Properties predicted by machine learning for real and hypothetical materials (not first-principles results)

When olivine-type CaMnGeO₄ is calculated with ML-r2SCAN+U, the valence-band separation E_v1 − E_v2 within the VBM spin channel is 0.00 eV. When trigonal Cd1 F6 Ni2 (P3̄1m, #162) is calculated with ML-r2SCAN+U, the valence-band separation E_v1 − E_v2 within the VBM spin channel is 0.01 eV.